| Formula | Functional | Remark | Interfacial work of separation [J m-2] |
|---|---|---|---|
| CuTe2Br bilayer | ML-r²SCAN+rVV10 | this method failed a lab check | 0.31 |
| SiHSe bilayer | ML-r²SCAN+rVV10 | this method failed a lab check | 0.20 |
| VI2 bilayer | ML-r²SCAN+rVV10 | this method failed a lab check | 0.21 |
| CrO3 bilayer | ML-r²SCAN+rVV10 | this method failed a lab check | 0.28 |
| LiBiO2 bilayer | ML-r²SCAN+rVV10 | this method failed a lab check | 0.35 |
| AgC2S2O6F6 bilayer | ML-r²SCAN+rVV10 | this method failed a lab check | 0.16 |
| bilayer Al3S4 | ML-r²SCAN+rVV10 | this method failed a lab check | 0.30 |
| bilayer Mg(OH)2(H2O) | ML-r²SCAN+rVV10 | this method failed a lab check | 0.61 |
| NiSbS bilayer | ML-r²SCAN+rVV10 | this method failed a lab check | 0.50 |
| bilayer Pb2Bi2S5 | ML-r²SCAN+rVV10 | this method failed a lab check | 0.29 |
| Nb2CS2 bilayer | ML-r²SCAN+rVV10 | this method failed a lab check | 0.38 |
| Nb2GeTe4 bilayer | ML-r²SCAN+rVV10 | this method failed a lab check | 0.33 |